## BeMgS4Zn2 in I-42m, no. 121
ML-r2SCAN meta-GGA results
estimated logarithmic volume derivative of the minimum direct bandgap: -4.54 eV

## Rb2ReCl6 in C2221, at 300 K
ML-r2SCAN+rVV10 results
wavenumber below which vibrational modes carry 90% of the heat current: 68.1 1/cm